# Surrogate-model predictions for real and hypothetical materials (not calculations)

We ran ML-r2SCAN+U on CrGeTeO6 (P-31c) (at 300 K) and found that its κ-weighted median phonon relaxation time is 20.9 ps.